Formula  Symmetry  Functional  ε_2 at 0.75 eV excluding the intraband (Drude) term
Hf2Ca3N2  P2_1/m, No. 11  ML-DFT (r2SCAN)  28
In3Ni2Y3  P-62m, No. 189  ML-DFT (r2SCAN)  43
Ga4PtSn3Sr2  P1, No. 1  ML-DFT (r2SCAN)  40
Sc3Cu2P2Pd2N2  I-4m2, No. 119  ML-DFT (r2SCAN)  14